Formula, Method, Electron barrier [eV]
Ag(001)/Ga₂O₃(01−12) (corundum type) interface, ML-r2SCAN+rVV10 with HSE06 band edges, 1.26
Cu(001)/rutile-type MgF₂(101) interface, ML-r2SCAN+rVV10 with HSE06 band edges, 3.11
Al(111)/scheelite-type BaWO₄(001) interface, ML-r2SCAN+rVV10 with HSE06 band edges, 1.36
Bi(0001)/spinel-type MgAl₂O₄(001) interface, ML-r2SCAN+rVV10 with HSE06 band edges, 3.47
Pd(111) on TiO2(001) (anatase structure), ML-r2SCAN+rVV10 with HSE06 band edges, 0.67
Cu(001)/rutile-type MgF₂(100) interface, ML-r2SCAN+rVV10 with HSE06 band edges, 2.56
Y(0001) on BeO(10−10) (wurtzite structure), ML-r2SCAN+rVV10 with HSE06 band edges, 4.17
CuPd(110)/thortveitite-type Y₂Si₂O₇(110) interface, ML-r2SCAN+rVV10 with HSE06 band edges, 2.90